crystal	symmetry	system	method	remark	result
amorphous Se oxynitride with 23% N	-	-	ML-DFT-r2SCAN	a learned potential made the glass	ΔEf -1.2 eV/atom
Li2SiOSe2	Cmc21	-	ML-DFT-r2SCAN	-	high-frequency dielectric constant ε∞ (r2SCAN) 4.0
ZrO2 with a Mo3Sr overlayer, interfacial oxygen 2 nm⁻²	-	-	ML-DFT-r2SCAN	a learned potential made the glass; this method failed a lab check	eWF 3.5 eV
melt-quenched amorphous Na0.36B0.34Al0.3O1.14	-	-	ML-DFT-r2SCAN	a learned potential made the glass	static k value 6.0
P63mc CdSe (10-10)/Pnma BaCu2Se2 (100), coincidence cell 2	-	-	ML-r2SCAN+rVV10 with HSE06 band edges	-	ΔEv (CdSe relative to BaCu2Se2) -0.8 eV
melt-quenched amorphous Ga0.09As0.23Sb0.08S0.6	-	-	an ML model of a learned potential	-	mass density 3.3 g/cm3
LaMg2NbAs4	Pmn21	As vacancy	ML-r2SCAN with HSE06 band edges	further charges may be stable	donor level (+1/0) above Ev 1.2 eV
W2CuSn	P3	(10-10) surface plane	ML-DFT-r2SCAN	-	work function Φ 4.5 eV
Y6SbAs3P3	R-3m	-	ML-r2SCAN+rVV10	-	B0 84 GPa
Ir2ZnB2	I4/mmm	(112) surface plane	ML-DFT-r2SCAN	-	surface energy per unit area 1.8 J/m^2
Rh3Cu2Bi	P-62m	-	ML-DFT-r2SCAN	-	predicted band gap 0.0 eV
HfMn2Zn3Br18	I41/acd	-	ML-r2SCAN+rVV10	-	B0 17 GPa
monolayer WSi2N4 on Zn(0001)	-	-	ML-r2SCAN+rVV10	-	work per unit area to rigidly separate the interface 0.4 J/m^2
CaAl4In2Pt	P4/mmm	-	ML-DFT-r2SCAN	-	predicted band gap 0.0 eV
SrCO3	R-3c	(12-32) surface plane	ML-DFT-r2SCAN	-	ionization energy 5.6 eV
LiScSiO4	Pnma	-	ML-DFT-r2SCAN	-	direction-averaged phonon thermal conductivity of the isotopically pure crystal at 300 K from the Boltzmann transport equation with r2SCAN 5 W/m·K
PbAl2O4	Cccm	-	ML-DFT-r2SCAN	-	static k value 25
La8W5Cu3	Pmm2	neutral W vacancy, W-rich	ML-DFT-r2SCAN	-	defect formation enthalpy ΔHf 1.4 eV
melt-quenched amorphous Y0.54Hf0.41Sc0.05O1.705	-	-	ML-r2SCAN+rVV10	a learned potential made the glass	mass density 6.9 g/cm3
LiMo2P2O9	Pc	-	ML-DD-RSH-CAM with spin-orbit coupling	-	predicted band gap 3.3 eV
SrRhCu	Imma	(031) surface plane	ML-RPBE	-	DFT (RPBE) adsorption energy for S* -2.7 eV
Pd12CuSn3	R3m	(0001) surface plane	ML-DFT-r2SCAN	-	surface energy per unit area 1.3 J/m^2
melt-quenched amorphous AlSiTiOxNy (Al:Si:Ti = 43:39:18, O:N = 50:50)	-	-	ML-r2SCAN with HSE06's shift	a learned potential made the glass; this method failed a lab check	predicted optical band gap (Tauc) 3.5 eV
BaSrAuO3	C2/m	(001) surface	ML-DFT-r2SCAN	-	surface energy per unit area 0.6 J/m^2
Li2GeSb4Pd3S10	P2/m	-	ML-r2SCAN+rVV10	-	rigidity modulus 23 GPa
Fm-3m PbSe (110)/Fm-3m Li2O (111)	-	-	ML-r2SCAN+rVV10 with HSE06 band edges	-	ΔEv (PbSe relative to Li2O) 1.3 eV
UPtGa	P-62m	(21-31) surface plane	ML-DFT-r2SCAN	-	work function Φ 3.5 eV
Cd3CuNi4(SO4)8	P-1	-	ML-r2SCAN+U	-	B0 70 GPa
Ag (001) in contact with YOF (0001)	-	-	ML-r2SCAN+rVV10	this method failed a lab check	interfacial cleavage energy 0.4 J/m^2
Ge6PtS5	C2/m	-	ML-r2SCAN+rVV10	-	ΔEf -0.3 eV/atom
Pnma CaMnO3 (001) on top of P21/c SrBiO3 (10-1)	-	-	ML-r2SCAN+rVV10	this method failed a lab check	work of separation (WoS) 2.5 J/m^2
monolayer Sb2Te3 on Ca2N	-	-	ML-r2SCAN+rVV10	-	work per unit area to rigidly separate the interface 2.0 J/m^2